Machine-learning estimates, not calculations

Compound & System & Method & Remark & Transition level above valence band (+4/+2) [eV] \\
\hline
rutile SnO2 & Br on O's site next to P on Sn's site & ML-estimated HSE06 & shallow levels aren't counted & 0.11 \\